Rough figures, taken from calculations and perturbed at random

4H-carborundum, defect pair of the oxygen interstitial and oxygen replacing carbon by approximate HSE06 -> association energy (Fermi level at the conduction band minimum, > 0 is attractive) 3.04 eV